Mn2Zn4P6O15 [#62]
functional: ML-r2SCAN+U
hole density of states mass: 5.8 m_e

SrMg3Ag5Pd2Au6 [#123]
functional: ML-DFT-r2SCAN
longitudinal sound speed: 3.53 km/s

Na2Ca3(CN2)4 [#14]
functional: ML-DFT-r2SCAN
distance to the next conduction band: 0.04 eV

C4H4CuBrN2S [P-1]
functional: ML-r2SCAN+rVV10
gap slope with pressure: -10 meV/GPa

Ti0.48Al0.24Hf0.23Si0.05O1.1N0.52 glass
functional: ML-r2SCAN+rVV10
remark: a learned potential made the glass
mean bond length: 1.989 Å

Nb2V3Ca [#194]
functional: ML-DFT-r2SCAN
interband ε2 (1 eV): 45.9

NiAu3 [#225]
functional: ML-DFT-r2SCAN
interband ε2 (0.5 eV): 65

Y2CuZn7 [P4mm]
functional: ML-DFT-r2SCAN
lowest plasma frequency: 5.43 eV

Gd6Sc2S5N2O4 [#166]
functional: ML-DFT-HSE06
estimated least direct gap: 2.49 eV

rhombohedral RbNdO2 (10-14) on top of α-SrBr2 (110)
functional: ML-r2SCAN+rVV10 with HSE06 band edges
remark: 4f levels left out
conduction offset (film less substrate): 0.16 eV

Cu2Al2SeS3 [C2]
functional: ML-r2SCAN shifted to the HSE06 gap
refractive index at long wavelengths: 2.40

SrIr2RhClO5 [#62]
functional: ML-DFT-r2SCAN
electron polaron binding: 64 meV

Cs2LiPdCl5 [#123]
functional: ML-r2SCAN + SOC
conduction spin splitting coefficient α: 0.0000 eV Å

C32H34 [#2]
functional: ML-r2SCAN shifted to the HSE06 gap
efficiency of an ideal solar cell 0.5 μm thick by direct absorption: 0.9 %

NaMn3Se4F2 [#164]
functional: ML-r2SCAN+rVV10
magnetisation: 0.680 T

KCu2Sb [#90]
functional: ML-vdW-DF3-opt2
states at Fermi level: 0.191 per eV per atom